Q: What does ML-DFT-HSE06 give for Y<sub>3</sub>ScIn<sub>4</sub>S<sub>8</sub> (I-4)?
A: The electronic permittivity is 7.8.